Output of a DFT surrogate for materials that may not exist:

ML-r²SCAN+rVV10 predicts that V2PTe10 (space group P21212) has a Debye temperature of the mean phonon frequency of 252 K.
ML-r²SCAN+rVV10 gives FePuSe (space group Cmcm) a density of 10.0 g/cm³.
ML-r²SCAN+U gives ZnNiSe2S8 (space group R-3) a distance to the next conduction band of its spin of 0.05 eV.
ML-r²SCAN+U predicts that CrMn3BaSi4O15 (space group P2_12_12) has a Debye temperature of the mean phonon frequency of 866 K.
ML-r2SCAN gives Bi2MgPtO6 (space group R-3) a predicted least direct gap slope with log volume of -2.06 eV.
ML-r2SCAN gives ZnAuLi2 (space group Pmm2) an interband ε2 (1 eV) of 31.4.
ML-r2SCAN predicts that Cu3Ca4 (space group P6/mmm) has an interband ε2 (3 eV) of 3.75.
ML-r²SCAN+rVV10, against HSE06's band edges gives arsenic incorporated on the selenium sublattice (AsSe) in NdNaSe2 (space group R-3m) (remark: 4f levels left out) a defect's deepest level, from the nearer band edge of 0.96 eV.
ML-r2SCAN gives YSeO3F (space group P2_1/m) a vibrational free energy (200 K) of 44.0 meV/atom.
ML-r2SCAN predicts that La2RaSi2O7F2 (space group P-1) has a reflectance below the gap of 0.080.
ML-r2SCAN gives Cu2BaS2 (space group I4_1/amd) a vibrational free energy (1000 K) of -445 meV/atom.
ML-r2SCAN predicts that PtZn2Nb6 (space group P-3m1) has a mean sound speed of 2.88 km/s.